ML-r2SCAN predicts that Co solute in Pd at 550 K has a grain boundary segregation free energy of -0.2 eV.
ML-r2SCAN predicts that C in Al at 500 K has a grain boundary segregation free energy of -0.5 eV.